Machine-learning estimates, not calculations

monoclinic HfO2, Ba on Hf's site next to La on Hf's site | estimated HSE06 | binding energy of the neutral pair: 0.7 eV
bixbyite In2O3, 1NN complex of Ti occupying one In site with one W atom in place of a host In atom | surrogate HSE06 (remark: shallow levels aren't counted) | thermodynamic +4/+3 level above the valence band: 2.37 eV
4H-SiC (P63mc), Cl on Si's site next to vanadium (V, which isn't a vacancy) on Si's site | surrogate HSE06 (remark: shallow levels aren't counted) | transition level ε(+2/+1) measured from the VBM: 1.29 eV
wurtzite GaN (P63mc), complex of substitutional fluorine on the nitrogen sublattice and substitutional phosphorus on the gallium sublattice | ML-estimated HSE06 (remark: shallow levels aren't counted) | transition level above valence band (+4/+2): 1.15 eV
monoclinic ZrO2 (P21/c), complex of I occupying one O site and Ni occupying one Zr site at nearest-neighbour separation | estimated HSE06 | binding energy for I_O(+3) + Ni_Zr(0) → I_O–Ni_Zr(+3): 1.79 eV
HfZrO4 (Pc), C_Zr-N_O complex, an ordered alloy | surrogate HSE06 | binding energy (positive if they attract) (C_Zr(0) + N_O(+4) → C_Zr–N_O(+4)): 3.43 eV
elemental silicon-I, defect pair of vanadium at an interstitial site and a vacancy | ML-DFT-HSE06 | binding energy (positive if they attract) (between neutral defects): 3.05 eV
α-quartz SiO2 (P3221), nearest-neighbor pair of a Sc_Si substitution and a N_O substitution | ML-estimated HSE06 (remark: shallow levels aren't counted) | thermodynamic +3/+2 level above the valence band: 0.76 eV